| Crystal | Space group | System | Theory | Remark | Result |
|---|---|---|---|---|---|
| Pt alloyed with Fe (T = 600 K) | - | - | ML-r²SCAN | - | free energy of segregation to grain boundaries 0.08 eV |
| Rh7Bi12Ni7Mg4Y4 | P-42m | - | ML-r²SCAN | - | formation energy -0.41 eV/atom |
| monolayer antimonene/Ir(100) | - | - | ML-r2SCAN+rVV10 with HSE06 band edges | this method failed a lab check | electron barrier 1.00 eV |
| K2ZrGe2O6 | C2/m | temperature: 300 | ML-r²SCAN | - | mean lattice thermal conductivity with one isotope of each element at 300 K by the Boltzmann equation in r2SCAN 3.3 W/(m K) |
| Ge18H19ClO2 | P21 | - | ML-r2SCAN+rVV10 | - | mean electron effective mass 1.17 m_e |
| C12H15O2S4Sb | P-1 | - | ML-r2SCAN+rVV10 | - | hole mass 6.6 m_e |
| CdMgSi2P4 | I-4 | substitutional C on the P site (C_P) | ML-DD-RSH-CAM | further charges may be stable | transition level above valence band (0/-1) 0.31 eV |
| I41/a SrMoO4(001) on P21/c La2SiO5(010) | - | - | ML-r2SCAN+rVV10 with HSE06 band edges | - | valence offset (film less substrate) -0.89 eV |
| Ag2SrS2 | I4_1/amd | vacancy on the Sr sublattice (V_Sr) | ML-HSE06 | further charges may be stable | transition level above valence band (0/-1) 0.29 eV |
| Au2NiRhLa4 | P2/m | - | ML-r²SCAN | - | bulk modulus 60 GPa |
| monolayer α-In2Se3 (octahedral In down)/Sb(01-12) | - | - | ML-r2SCAN+rVV10 with HSE06 band edges | this method failed a lab check | electron barrier -0.41 eV |
| (10-10)-oriented Al5Mg3Ca4 surface | P6_3/mmc | - | ML-r²SCAN | - | work function 3.09 eV |